Neural-network predictions for real and hypothetical materials:

With ML-r²SCAN, we obtain for AlCuS4Sb in Imma a C66 of 24.4 GPa.
Calculations on intermetallic Sc2Cu3Au in P4mm with ML-r²SCAN yield a C66 of 90.2 GPa.
With ML-r²SCAN, we obtain for Ta5In in Cmmm a C66 of 77.2 GPa.
Calculations on intermetallic Ca5Zn2Al in I4/mcm with ML-r²SCAN yield a C66 of 23.3 GPa.
With ML-r²SCAN, we obtain for Mn3Pd4PtRh4Zr4 in Cm a C66 of 79.7 GPa.
With ML-r²SCAN+rVV10, we obtain for AgIn3P2Te2 in P-4m2 a C66 of 11.2 GPa.
With ML-r²SCAN+rVV10 and r²SCAN, we obtain for ZnCd3Te4 in I-42m a C66 of 22.1 GPa.
Calculations on IrLa6Ni4Pt12Rh in Cmmm with ML-r²SCAN yield a C66 of 57.6 GPa.
With ML-r²SCAN, we obtain for Sr2ZnY2 in C2/m a C66 of 17.1 GPa.
Calculations on CdCrInO8W2 in P4122 with ML-r²SCAN+U yield a C66 of 61.1 GPa.
With ML-r²SCAN, we obtain for intermetallic Ca5Pd4 in Pnma a C66 of 23.0 GPa.
Calculations on intermetallic V6WZn5 in Immm with ML-r²SCAN yield a C66 of 94.0 GPa.
With ML-r²SCAN, we obtain for LaIrAl11 in C2/m a C66 of 52.4 GPa.
Calculations on Al3S5 in P4/ncc with ML-r²SCAN yield a C66 of 21.1 GPa.
With ML-r²SCAN, we obtain for thulium niobate in P2/c a C66 of 65.0 GPa.
With ML-r²SCAN, we obtain for intermetallic Sc2FeIr6 in C2 a C66 of 105.4 GPa.
With ML-r²SCAN+rVV10, we obtain for C10H10Br2N2 in P-1 a C66 of 6.4 GPa.
Calculations on the copper nickel manganese oxide Cu2NiMn3O8 in Cm with ML-r²SCAN+rVV10 yield a C66 of 50.7 GPa.
With ML-r²SCAN+rVV10, we obtain for the indium titanium selenide In2TiSe in P-1 a C66 of 25.2 GPa.
Calculations on Ca4GaNiPtSc8Zr in P1 with ML-r²SCAN yield a C66 of 28.4 GPa.
With ML-r²SCAN, we obtain for intermetallic WTa4 in C2/m a C66 of 73.7 GPa.
Calculations on the calcium iridium nickel germanide Ca2Ir4NiGe3 in P-4m2 with ML-r²SCAN yield a C66 of 66.0 GPa.
With ML-r²SCAN, we obtain for intermetallic AlLiCuGa in Pmmm a C66 of 66.5 GPa.
Calculations on NaGe2H3C8O8 in P-1 with ML-r²SCAN+rVV10 yield a C66 of 8.9 GPa.